# Estimates from a network trained on simulations for real and hypothetical materials

At the ML model of a dielectric-dependent hybrid+SOC level, a KNbO3/SrZrO3 heterostructure grown on KTa0.25Nb0.75O3(001) (remark: this method failed a lab check) shows a valence band step from SrZrO3 to KNbO3 of 0.45 eV.
At the ML-r²SCAN and r²SCAN+rVV10 level, AgMg2AlS4 (space group I-42m) shows an εs of 6.8.
According to ML-r²SCAN+rVV10, a film of Pd (001) on LiF (001) (remark: this method failed a lab check) has a work of separation W_sep of 0.49 J/m2.
According to ML-r²SCAN with HSE06's shift, melt-quenched amorphous Zr-Ge-Nb-Hf-O (cation ratio Zr:Ge:Nb:Hf = 31:28:21:20) (remark: a learned potential made the glass; this method failed a lab check) has a predicted optical band gap (Tauc) of 4.58 eV.
According to ML-DFT-r2SCAN, amorphous Si74Y11Sc10Ti5 oxynitride with 5% N (remark: a learned potential made the glass) has a per-atom formation energy of -2.97 eV per atom.
At the ML-r²SCAN+rVV10 with HSE06 band edges level, hexagonal MnTe (11-20) grown on trigonal BiPO4 (10-10) shows a valence band step from BiPO4 to MnTe of 3.66 eV.
At the ML-r²SCAN and r²SCAN+rVV10 level, Mg3Te2S (space group P-3m1) shows an εs of 20.0.
At the ML-DFT-r2SCAN level, a (100)-oriented surface of Zn3InGaN4 (space group Pca2_1) shows a work function Φ of 4.83 eV.
At the ML-r²SCAN+rVV10 level, melt-quenched amorphous Te-Al-Ge-Bi-O (cation ratio Te:Al:Ge:Bi = 49:26:17:8) (remark: a learned potential made the glass) shows an elastic modulus of 55 GPa.
According to ML-r²SCAN+rVV10, Li2CdSTe4 (space group Cm) has a modulus of rigidity of 10.6 GPa.
According to ML-DFT-r2SCAN, Cu2Po3Sb3Te2As (space group P31m) has a predicted band gap of 0.00 eV.
At the ML-r²SCAN+rVV10 with HSE06 band edges level, orthorhombic PtGeSe (010) grown on sulvanite-type Cu3VSe4 (110) shows a valence band step from Cu3VSe4 to PtGeSe of -0.16 eV.
At the ML-DFT-r2SCAN level, amorphous S63Y37 oxynitride with 38% N (remark: a learned potential made the glass) shows a predicted band gap including tail states of 3.13 eV.
At the ML-r²SCAN+rVV10 with HSE06 band edges level, ML ZrSe2 on a Ni (111) electrode (remark: this method failed a lab check) shows an Ec − EF at the interface of 0.30 eV.
According to ML-r²SCAN with HSE06 band edges, NiZn on top of diamond (111) (remark: this method failed a lab check) has an Ec − EF at the interface of 4.27 eV.
At the ML-r²SCAN+rVV10 on a learned potential's paths level, S migration by the vacancy mechanism in Sc4MoSe2S4 (space group P-4) (path: the easiest) shows a migration barrier Em of 2.20 eV.